Machine-learning estimates, not calculations

Li on Zr's site next to W on Zr's site in HfZrO4 (Pc) (an ordered alloy) was studied in estimated DFT-HSE06, where its E$_{bind}$ for Li$_{Zr}$[3-] + W$_{Zr}$[3-] → (Li$_{Zr}$-W$_{Zr}$)[6-] (energy cost of separating the pair) equals -1.01 eV.
Within ML-DFT-HSE06, Cu on Hf's site next to Nb on Hf's site in monoclinic HfO2 (P21/c) is found to have an E$_{bind}$ for Cu$_{Hf}$[-] + Nb$_{Hf}$[+] → (Cu$_{Hf}$-Nb$_{Hf}$)[0] (energy cost of separating the pair) of 0.51 eV.
The Mn$_{i}$-Vac$_{Si}$ associate in 3C-SiC was studied in ML-DFT-HSE06, where its E$_{bind}$ for neutral pair from neutral constituents (energy cost of separating the pair) equals 4.38 eV.